Formula, Functional, Shortest film–substrate distance [angstrom]
Ti3InN(111)/tantalum oxynitride (100) interface, ML-r2SCAN+rVV10, 1.96
magnesium oxide (100)/YZn(100) interface, ML-r2SCAN+rVV10, 2.33
copper(100)/calcium hydride iodide (001) interface, ML-r2SCAN+rVV10, 2.85
strontium oxide (100)/strontium sulfide (100) interface, ML-r2SCAN+rVV10, 2.66
I4/mcm W5Si3(100) on Pmc21 AlGaN2(100) [wurtzite (11-20)], ML-r2SCAN+rVV10, 1.94
hexagonal cadmium selenide (11-20)/red lead (110) interface, ML-r2SCAN+rVV10, 2.28
F-43m TiCoSb(110) on P63/mmc Li3P(0001), ML-r2SCAN+rVV10, 2.33
tin telluride (111)/barium metasilicate (001) interface, ML-r2SCAN+rVV10, 2.25
aluminum tetraoxycarbide (010)/cubic copper(I) iodide (100) interface, ML-r2SCAN+rVV10, 1.91
LaMg3(111)/strontium tungstate (001) interface, ML-r2SCAN+rVV10, 2.13
sodium hydride (100)/Cu3AsS4(110) interface, ML-r2SCAN+rVV10, 1.72
yttrium nitride (100)/lanthanum rhodate (110) interface, ML-r2SCAN+rVV10, 2.11
gallium phosphide (110)/Ca3GeO(001) interface, ML-r2SCAN+rVV10, 2.52
cadmium(0001)/nickel nitride (0001) interface, ML-r2SCAN+rVV10, 2.57
R-3c Al2O3(0001) on R-3m Al4C3(0001), ML-r2SCAN+rVV10, 2.03
niobium monoboride (111)/tetragonal barium titanate (210) interface, ML-r2SCAN+rVV10, 1.83
"Mo2GaC(0001)/orthorhombic strontium zirconate (001) interface, lattice match 3", ML-r2SCAN+rVV10, 2.06
trititanium aluminide (0001)/cubic carbon(100) interface, ML-r2SCAN+rVV10, 2.04
hexagonal cadmium selenide (10-10)/bismuth(01-12) interface, ML-r2SCAN+rVV10, 2.99
Pt3Si(11-1)/titanium diboride (0001) interface, ML-r2SCAN+rVV10, 2.45
nickel nitride (11-21)/palladium diarsenide (100) interface, ML-r2SCAN+rVV10, 2.24
dysprosium oxide (110)/MgB9N(10-11) interface, ML-r2SCAN+rVV10, 1.45
"strontium titanate (100)/germanium(100) interface, lattice match 3", ML-r2SCAN+rVV10, 1.91
SiC2N4(110)/scandium antimonide (100) interface, ML-r2SCAN+rVV10, 2.10